ML estimates (not calculations).

Task: estimate the ML-r2SCAN+rVV10 result for the ZrH₂S (011̄2) surface (space group R3̄m).
Answer: ionization energy 5.46 eV

Task: estimate the ML-DFT-r2SCAN result for a crystalline Ti₃MoN₄/amorphous Al₂O₃ stack, interfacial oxygen 7 nm⁻² (remark: a learned potential made the glass).
Answer: unrelaxed W_sep 3.71 J m-2

Task: estimate the ML-r2SCAN with hybrid band edges result for amorphous Ti₀.₈Zn₀.₂O₁.₈ deposited on 4H-SiC (remark: a learned potential made the glass; this method failed a lab check).
Answer: conduction band offset (CBO, the insulator relative to the semiconductor) -0.29 eV

Task: estimate the ML-DFT-r2SCAN result for the CsCdP (101̄2) surface (space group P6₃/mmc).
Answer: ionization energy 3.04 eV